ZrPdTe2 (P21/c, No. 14) by ML-r2SCAN+rVV10 → bulk modulus B0 35.2 GPa
cubic SrCl2 (111)/cubic CeO2 (110) heterojunction by ML-r2SCAN+rVV10 with HSE06 band edges → VBO (SrCl2 relative to CeO2) -0.56 eV
Zr3Ni gate electrode on a-ZrO2, with 7 O/nm² at the interface by ML-r²SCAN (remark: a learned potential made the glass) → rigid work of separation 3.50 J/m²
monolayer SnSe2 on Y(0001) by ML-r2SCAN+rVV10 → unrelaxed W_sep 7.39 J/m²